Read every value below as a machine-learned estimate of what the stated method would give, not as a calculation or measurement. Some random noise has been added.

At the ML-estimated r2SCAN level, the interfacial dopant segregation energy for the Cr_i defect placed at the WSi2-on-SiGe(110) interface (remark: an idealized interface) is -1.3 eV.
Next is an interface between RhO2 and Si(110) containing the Co_i defect (remark: an idealized interface), where ML-estimated r2SCAN puts the segregation energy (best interface site versus semiconductor bulk, negative values favour pile-up) at about -0.56 eV.
The ML-estimated r2SCAN number for the segregation energy (best interface site versus semiconductor bulk, negative values favour pile-up) of a single P atom replacing Si at the boundary between SiGe(001) and a film of amorphous Nb0.9Ti0.1O2.45 (remark: an idealized interface; a learned potential made the glass) is -0.59 eV.
The ML-estimated r2SCAN functional places the interface segregation energy for one Fe atom in an interstitial position placed at the Zn-on-SiGe(110) interface (remark: an idealized interface) at -1.97 eV.
Question: For interstitial Pt at the interface of V3Sn on Si(110) (remark: an idealized interface), what is the segregation energy in ML-estimated r2SCAN? Answer: -2.4 eV.
With ML-estimated r2SCAN, the segregation energy for a substitutional Bi atom at the junction of Re (hcp) and Si(110) (remark: an idealized interface) is -1.14 eV.
For an interstitial H atom at the interface between amorphous Dy0.6Hf0.4O1.7 and SiGe3(001) (remark: an idealized interface; a learned potential made the glass), ML-estimated r2SCAN gives the dopant segregation energy (positive if the dopant prefers the semiconductor interior to every interface site) as about -2.7 eV.
The dopant segregation energy that ML-estimated r2SCAN assigns to an extra O atom between lattice sites in the interfacial region of In/Ge(111) (remark: an idealized interface) is -1.10 eV.
